Predictions of a model fitted to DFT for materials that may not exist (not calculations).

When largely disordered Be3Pt on an a-HfO2 substrate, interfacial oxygen 2 nm⁻² is calculated with ML-r2SCAN meta-GGA (remark: a learned potential made the glass), the unrelaxed work of separation is 3.9 J/m².
When B2CSi2Y2 (C2/m, monoclinic) is calculated with ML-r2SCAN meta-GGA, the shear modulus is 90 GPa.
When In2La2TeZn5 (Ibam, orthorhombic) is calculated with ML-r2SCAN meta-GGA, the estimated band gap is 0.0 eV.
When Au2Ga deposited on GaSb(100) is calculated with ML-r2SCAN with HSE06 band edges (remark: this method failed a lab check), the electron barrier is 0.5 eV.
We ran an ML model of the study of adsorption in HSE06 (starting from r2SCAN's structures) on the (110) surface of Zr2Sn2H7Rh11 (Amm2) and found that its adsorption energy of H by HSE06 is -0.8 eV.
When a neutral O vacancy in CaCuRhO4 (Imma) (O-rich) is calculated with ML-r2SCAN meta-GGA, the formation energy is 2.5 eV.
We ran ML-r2SCAN meta-GGA on amorphous SiO2/HfO2 with an oxide layer of 75% Ca and 25% Sn (remark: a learned potential made the glass; this method failed a lab check; the HfO2 is largely crystalline) and found that its threshold shift is -0.69 V.
When the InAs/In0.1875Ga0.8125P heterojunction on GaAs(001) is calculated with ML-HSE06 + SOC (remark: this method failed a lab check), the electron barrier from the first layer into the second is 0.8 eV.